* Sc<sub>15</sub>Sb<sub>8</sub>Te<sub>4</sub>SeS<sub>2</sub> (space group R-3m, #166): ML-r²SCAN absorptance averaged over the solar spectrum in the opaque limit 59.0 %